Estimates for ideal, clean interfaces

| crystal | method | remark | work of separation [J/m²] |
|---|---|---|---|
| Pm-3m ScPt(110) on Fm-3m Rb2S(110) | ML-predicted r2SCAN+rVV10 | this method failed a lab check: work of separation | 0.88 |